Please note that all values here are machine-learned estimates of the indicated method's results, not actual calculations or measurements. Some random noise has been added.

Estimated total vacancy-dopant binding energy for a complex of one vacancy and two N and two As on adjoining lattice sites in Ge (Fd-3m) (remark: all defects neutral) (surrogate HSE06): about 6.60 eV.
The surrogate HSE06 value of the defect-defect binding energy for a single Cu atom replacing Si directly beside a vacancy in Si (remark: all defects neutral) is 1.8 eV.
For the vacancy-centred Te3V cluster in Si (Fd-3m) after capturing a single Ta interstitial (remark: all defects neutral), surrogate HSE06 gives the stepwise interstitial binding energy as 1.4 eV.
For the complex formed when the Mo interstitial joins the Be2V cluster in silicon (remark: all defects neutral), surrogate HSE06 gives the binding energy of the added interstitial as 2.4 eV.
Surrogate HSE06 binding energy (drop in energy from two distant neutral defects to one neutral pair) for germanium containing Ti at an interstitial site and Pt at an interstitial site as nearest neighbours: 0.6 eV.
The surrogate HSE06 prediction for the sequential binding energy (energy with which the preformed neutral cluster holds one further neutral interstitial) of the dopant-decorated vacancy C4V in Si (Fd-3m) after capturing interstitial O is -0.3 eV.
System: the first-neighbour pair formed by substitutional Y and Au substituting for Ge in germanium; functional: surrogate HSE06; pair stabilization energy (energy saved by combining two neutral defects into a neutral complex): 1.45 eV.
The surrogate HSE06 number for the defect binding energy (pair and separate parts all uncharged, positive means bound) of Sr on the Si sublattice directly beside interstitial Hf in SiGe, ordered as zinc blende (the real alloy is random) is about 2.2 eV.
For the total binding energy (neutral cluster relative to all its separate neutral parts, positive if bound) of a cluster of two Mg and one Al substituted next to a vacancy in silicon, surrogate HSE06 yields 4.8 eV.
In the case of the nearest-neighbour pair of substitutional Co on the Ge site and one Na atom in place of a host Si atom in SiGe, ordered as zinc blende (the real alloy is random), the neutral complex binding energy from surrogate HSE06 is 1.6 eV.
Modelling the Ga2Al2V cluster in silicon (remark: all defects neutral) with surrogate HSE06, one finds that the total binding energy is 4.9 eV.
Surrogate HSE06 predicts the pairwise binding energy for a complex of Be substituting for Si and the Pd_Si substitutional defect at nearest-neighbour separation in silicon (remark: all defects neutral) to be about 1.0 eV.
According to surrogate HSE06, the neutral-state binding energy for the nearest-neighbour configuration of the Cu_Si substitutional defect and an interstitial Al atom in SiGe, ordered as zinc blende (the real alloy is random) equals 2.3 eV.
According to surrogate HSE06, the neutral-pair binding energy (positive when the pair is more stable than its separate neutral parts) for Y substituting for Ge immediately neighbouring Cu at a site normally held by Ge in germanium equals 1.9 eV.
The entry for one Au atom in place of a host Ge atom and substitutional Bi on neighbouring sites in germanium records the surrogate HSE06 defect-pair binding energy (all species neutral, positive for attraction) as 1.5 eV.
